Surrogate-model predictions

{"compound": "C49 ZrSi2 (021)/hexagonal NbAu2 (10-10) interface", "method": "ML-estimated r2SCAN+rVV10", "interface separation energy [J m⁻²]": 3.6}
{"compound": "tetragonal Nb5Ge3 (110)/D03 LaMg3 (110) interface", "method": "ML-estimated r2SCAN+rVV10", "interface separation energy [J m⁻²]": 2.6}
{"compound": "face-centered cubic Ag (110)/C40 TaGe2 (0001) interface", "method": "ML-estimated r2SCAN+rVV10", "interface separation energy [J m⁻²]": 2}
{"compound": "trigonal Ti3O (0001)/orthorhombic Bi2TeO6 (110) interface", "method": "ML-estimated r2SCAN+rVV10", "remark": "this method failed a lab check: work of separation", "interface separation energy [J m⁻²]": 7.3}
{"compound": "orthorhombic CaAg (001)/rhombohedral InF3 (01-12) interface", "method": "ML-estimated r2SCAN+rVV10", "remark": "this method failed a lab check: work of separation", "interface separation energy [J m⁻²]": 2.6}
{"compound": "cubic LaPd3 (100)/TiO2 (100) (P4_2/mnm) interface", "method": "ML-estimated r2SCAN+rVV10", "remark": "this method failed a lab check: work of separation", "interface separation energy [J m⁻²]": 1.5}
{"compound": "cubic Ti2C (110)/orthorhombic Fe3Al2Si4 (010) interface", "method": "ML-estimated r2SCAN+rVV10", "interface separation energy [J m⁻²]": 4.3}
{"compound": "Fm-3m Co2FeSi(111) on Fm-3m Th(100)", "method": "ML-estimated r2SCAN+rVV10", "interface separation energy [J m⁻²]": 3.6}
{"compound": "P63/mmc CrSb(0001) on I4/mcm CuAl2(110)", "method": "ML-estimated r2SCAN+rVV10", "interface separation energy [J m⁻²]": 2.3}
{"compound": "cubic ScPt (110)/trirutile MgTa2O6 (101) interface", "method": "ML-estimated r2SCAN+rVV10", "remark": "this method failed a lab check: work of separation", "interface separation energy [J m⁻²]": 1.4}
{"compound": "orthorhombic PbCl2 (101)/rhombohedral KYS2 (10-14) interface", "method": "ML-estimated r2SCAN+rVV10", "interface separation energy [J m⁻²]": 0.6}
{"compound": "hexagonal NdGa2 (10-12)/NaCl-type NdS (100) interface", "method": "ML-estimated r2SCAN+rVV10", "interface separation energy [J m⁻²]": 1.6}
{"compound": "α-MoB (001)/hexagonal Ru (0001) interface", "method": "ML-estimated r2SCAN+rVV10", "interface separation energy [J m⁻²]": 5.1}
{"compound": "trigonal Ni2In3 (10-10)/cubic NiAl (110) interface", "method": "ML-estimated r2SCAN+rVV10", "interface separation energy [J m⁻²]": 2.4}
{"compound": "Ta (110)/brookite-structured TiO2 (001) interface", "method": "ML-estimated r2SCAN+rVV10", "remark": "this method failed a lab check: a work of adhesion's change between two substrates", "work of interfacial separation per unit area [J m⁻²]": 2.6}
{"compound": "CuZn(110) on YVO4(110) (zircon structure)", "method": "ML-estimated r2SCAN+rVV10", "remark": "this method failed a lab check: a work of adhesion's change between two substrates", "work of interfacial separation per unit area [J m⁻²]": 0.6}
{"compound": "hexagonal Zr (0001)/monoclinic NbTe2 (20-1) interface", "method": "ML-estimated r2SCAN+rVV10", "interface separation energy [J m⁻²]": 2.1}
{"compound": "rhombohedral LaCuO2 (11-20)/tetragonal BaTiO3 (210) interface", "method": "ML-estimated r2SCAN+rVV10", "interface separation energy [J m⁻²]": 1.1}
{"compound": "Sr (111)/Mo2C (101) interface", "method": "ML-estimated r2SCAN+rVV10", "remark": "this method has passed no lab check, and failed one on pairs that react", "work of interfacial separation per unit area [J m⁻²]": 2.2}
{"compound": "tetragonal HfSiS (001)/orthorhombic TiSi (110) interface", "method": "ML-estimated r2SCAN+rVV10", "interface separation energy [J m⁻²]": 0.8}
{"compound": "hexagonal CuS (0001)/cubic Nb3Ge (111) interface", "method": "ML-estimated r2SCAN+rVV10", "interface separation energy [J m⁻²]": 4.1}
{"compound": "cubic FeNi3 (100)/tetragonal TaO2 (100) interface", "method": "ML-estimated r2SCAN+rVV10", "interface separation energy [J m⁻²]": 2.3}
{"compound": "L12 ThRh3 (100)/cubic Li2S (110) interface", "method": "ML-estimated r2SCAN+rVV10", "remark": "this method failed a lab check: work of separation", "interface separation energy [J m⁻²]": 1.8}
{"compound": "C15 LuIr2 (100)/cubic TiCoSb (100) interface", "method": "ML-estimated r2SCAN+rVV10", "remark": "this method failed a lab check: work of separation", "interface separation energy [J m⁻²]": 3.3}
{"compound": "pyrochlore Bi2Ru2O7 (111)/trigonal CaZn2P2 (0001) interface", "method": "ML-estimated r2SCAN+rVV10", "remark": "this method failed a lab check: work of separation", "interface separation energy [J m⁻²]": 1.4}
{"compound": "Fm-3m LaS(100) on Cmcm YSi(010)", "method": "ML-estimated r2SCAN+rVV10", "interface separation energy [J m⁻²]": 1}
{"compound": "fcc Pb (100)/β-BaCu4S3 (021) interface", "method": "ML-estimated r2SCAN+rVV10", "remark": "this method failed a lab check: work of separation", "interface separation energy [J m⁻²]": 0.7}
{"compound": "Fm-3m CoSi2(110) on Cmc21 Ca3Ti2O7(100)", "method": "ML-estimated r2SCAN+rVV10", "remark": "this method failed a lab check: work of separation", "interface separation energy [J m⁻²]": 1}
{"compound": "I4/mcm Ta2B(001) on Fm-3m Ag(100)", "method": "ML-estimated r2SCAN+rVV10", "interface separation energy [J m⁻²]": 3.3}
{"compound": "tetragonal Bi2O2Te (101)/orthorhombic BaZnOS (110) interface", "method": "ML-estimated r2SCAN+rVV10", "interface separation energy [J m⁻²]": 1}
{"compound": "cubic MgAu (110)/D8m V5Si3 (100) interface", "method": "ML-estimated r2SCAN+rVV10", "interface separation energy [J m⁻²]": 2.7}
{"compound": "trigonal BaMg2Bi2 (0001)/cubic SrF2 (111) interface", "method": "ML-estimated r2SCAN+rVV10", "interface separation energy [J m⁻²]": 0.6}